Surrogate-model predictions

Q: What does ML-estimated r²SCAN+rVV10 give for CuZn(110) on SrSnO3(001) (orthorhombic perovskite structure) (remark: this method failed a lab check: a work of adhesion's change between two substrates)?
A: The work of separation is 1.31 J m⁻².

Q: What does ML-estimated r²SCAN+rVV10 give for Fm-3m ThN(100) on Cmcm CaPtO3(110) (remark: this method failed a lab check: work of separation)?
A: The work of separation is 5.08 J m⁻².

Q: What does ML-estimated r²SCAN+rVV10 give for tetragonal TaTe4(100) on top of cubic Pd(110)?
A: The work of separation is 2.42 J m⁻².

Q: What does ML-estimated r²SCAN+rVV10 give for tetragonal MoSi2(110) on top of orthorhombic Ru5Si3(010)?
A: The work of separation is 4.18 J m⁻².

Q: What does ML-estimated r²SCAN+rVV10 give for cubic CoSi2(111) on top of trigonal Er2O2Se(01-11) (remark: this method failed a lab check: work of separation)?
A: The work of separation is 1.18 J m⁻².

Q: What does ML-estimated r²SCAN+rVV10 give for tetragonal HgCdTe2(100) [zincblende (110)] on top of cubic KMgF3(110)?
A: The work of separation is 0.27 J m⁻².

Q: What does ML-estimated r²SCAN+rVV10 give for hexagonal CuS(0001) on top of cubic Mo(100)?
A: The work of separation is 3.9 J m⁻².

Q: What does ML-estimated r²SCAN+rVV10 give for P63/mcm Y5Ge3(0001) on Fm-3m PbF2(111) (remark: this method failed a lab check: work of separation)?
A: The work of separation is 2.17 J m⁻².

Q: What does ML-estimated r²SCAN+rVV10 give for tetragonal Mo3B2(201) on top of cubic DyH2(110)?
A: The work of separation is 2.42 J m⁻².

Task: estimate the ML-estimated r²SCAN+rVV10 result for tetragonal Nb3Si(110) on top of hexagonal K3As(0001) (remark: this method failed a lab check: work of separation).
Answer: work of separation 1.04 J m⁻²

Task: estimate the ML-estimated r²SCAN+rVV10 result for cubic TbNiSb(110) on top of tetragonal AcOBr(001).
Answer: work of separation 0.54 J m⁻²

Task: estimate the ML-estimated r²SCAN+rVV10 result for cubic Bi2Ir2O7(111) on top of hexagonal Tc(0001).
Answer: work of separation 3.43 J m⁻²